All values below are estimates from a machine-learned model of what the named method would give, not calculations or measurements. Some random noise has been added.

System: Sc at an interstitial site and Cl on the N sublattice on neighbouring sites in bulk hexagonal BN; functional: estimated HSE06; pair binding energy (neutral charge states, negative if unbound): 2.25 eV.
Property: defect-defect binding energy; system: Sb at a site normally held by O and Ru substituting for Al in adjacent positions in the Al2O3 (R-3c) lattice (remark: all defects neutral); estimated HSE06 value: 1.84 eV.
With the estimated HSE06 functional, the pair binding energy (neutral charge states, negative if unbound) for CdTe (F-43m) with an extra Co atom between lattice sites sitting right next to vanadium substituting for Cd works out to 1.9 eV.
At the estimated HSE06 level, the pair binding strength (energy by which the neutral pair lies below its separate neutral constituents) for a defect pair in monolayer MoSe2 with a single Mo adatom next to an extra B atom on the monolayer is 1.3 eV.
Turning to a complex of Bi on the Zn sublattice and one O atom in an interstitial position at nearest-neighbour separation in zinc-blende ZnTe, the estimated HSE06 neutral-state binding energy amounts to about 2.4 eV.
The entry for an adsorbed Ru atom paired with the Co adatom at nearest-neighbour distance in monolayer WS2 records the estimated HSE06 association energy (energy released on pairing, with all species neutral) as 0.8 eV.
For one N atom in an interstitial position as a nearest neighbour of an extra C atom between lattice sites in BAs (F-43m), the binding energy (separated minus paired, all defects neutral) at the estimated HSE06 level of theory is 2.3 eV.
Based on estimated HSE06, the neutral-state binding energy for InP containing Sb on the P sublattice and substitutional Mo on the In site as nearest neighbours is estimated at 0.6 eV.
When SnO (P4/nmm) in which a vacant Sn site has captured a single S interstitial is treated with estimated HSE06, the pair binding energy (energy of the isolated neutral defects minus that of the neutral pair) is 0.4 eV.
Density functional theory with estimated HSE06 puts the pair stabilization energy (energy saved by combining two neutral defects into a neutral complex) for a complex of a single Au interstitial and the N-on-O substitution at nearest-neighbour separation in rock-salt MgO at about 1.94 eV.
Entry for Mg occupying one Zr site adjacent to the Pd_i defect in monoclinic ZrO2 (remark: all defects neutral): estimated HSE06 pair binding energy = 5.0 eV.
